All values below are estimates from a machine-learned model of what the named method would give, not calculations or measurements. Some random noise has been added.

Evaluating the segregation energy (negative when the best interface site is more stable than a site inside the semiconductor) for substitutional Ga on the Si site at the buried interface of amorphous TiO2-covered Si(001) (remark: an idealized interface; a learned potential made the glass) with surrogate r2SCAN gives 0.2 eV.
If surrogate r2SCAN is used for the Zn-on-Ge substitution at the boundary between Ge(001) and a film of TaRu (remark: an idealized interface), the resulting dopant segregation energy is about -1.1 eV.
In surrogate r2SCAN, the interfacial dopant segregation energy associated with O at an interstitial site at the interface of VPt on SiGe(110) (remark: an idealized interface) is -0.9 eV.
Within surrogate r2SCAN, the best-site segregation energy for Sc at an interstitial site at the interface of Pt2Ge on Si(001) (remark: an idealized interface) comes to -3.7 eV.
With surrogate r2SCAN, the segregation energy (energy change on moving the dopant from inside the semiconductor to its most stable interface site) for substitutional In at the interface of Si(001) with an overlayer of PdGa (remark: an idealized interface) is about -1.6 eV.
The value we adopt for the surrogate r2SCAN segregation energy of Bi substituting for Si sitting between the ScPt3 film and the Si(111) surface (remark: an idealized interface) is -1.1 eV.
Evaluating the interface segregation energy (referenced to the dopant inside the semiconductor, negative if the best interface site attracts it) for an interface between Cu and Si(001) containing the S_i defect (remark: an idealized interface) with surrogate r2SCAN gives about -2.31 eV.
The bulk-to-interface transfer energy (dopant energy at the best interface site minus that in the semiconductor) that surrogate r2SCAN assigns to Rh on Si(001) with the Zr interstitial at the interface (remark: an idealized interface) is -3.5 eV.
The predicted dopant segregation energy (positive if the dopant prefers the semiconductor interior to every interface site) for a single Mo interstitial at the interface that Si(001) forms with alpha-FeSi2 (remark: an idealized interface), using surrogate r2SCAN, is -2.1 eV.
In surrogate r2SCAN, the minimum segregation energy (interface minus semiconductor interior, at the most favourable site) associated with an interstitial Nb atom in the interfacial region of Ni2Ga3/Si(110) (remark: an idealized interface) is about -1.72 eV.
The entry for one S atom in an interstitial position at the NiGa/SiGe(001) interface (remark: an idealized interface) records the surrogate r2SCAN segregation energy (energy change on moving the dopant from inside the semiconductor to its most stable interface site) as about -1.3 eV.
The surrogate r2SCAN value of the segregation energy (best interface site versus semiconductor bulk, negative values favour pile-up) for an interface between Au2Ga (relaxed from COD 1510410) and Si(001) containing the Cu interstitial (remark: an idealized interface) is -1.3 eV.
For the solute segregation energy (energy with the dopant at its preferred interface site less that with it in the semiconductor) of a substitutional S atom located at the SiGe(001)/Ti3Rh5 boundary (remark: an idealized interface), surrogate r2SCAN yields -1.9 eV.
The value we adopt for the surrogate r2SCAN interfacial dopant segregation energy of S occupying one Si site at the plane of contact between HfSi and SiGe(001) (remark: an idealized interface) is about -3.0 eV.
With surrogate r2SCAN, the energy of segregation (dopant at the optimal interface site minus dopant in the semiconductor) for a single Bi atom replacing Si at the junction of NbAl3 (D022) and Si(001) (remark: an idealized interface) is about -0.70 eV.
Surrogate r2SCAN puts the bulk-to-interface segregation energy for an extra S atom between lattice sites at the interface of YPd3 on Si(001) (remark: an idealized interface) at -2.2 eV.
